# Predictions of a model fitted to DFT for known or invented materials

## LiTaWO<sub>6</sub> (P-42<sub>1</sub>m), (0 0 1) face, from the bulk band edges
ML-r2SCAN results
valence band maximum below the vacuum level: 6.74 eV

## crystalline TiAlC<sub>2</sub>/Al<sub>2</sub>O<sub>3</sub>, with 2 O/nm² at the interface
ML-r2SCAN results
remark: a learned potential made the glass
unrelaxed W<sub>sep</sub>: 2.95 J m⁻²

## Ca<sub>2</sub>ZnAl<sub>3</sub> (P6<sub>3</sub>/mmc), (10-11) face
ML-r2SCAN results
workfunction: 3.00 eV

## bilayer NbFeSe<sub>4</sub>
ML-r2SCAN+rVV10 results
remark: this method failed a lab check
work of adhesion: 0.356 J m⁻²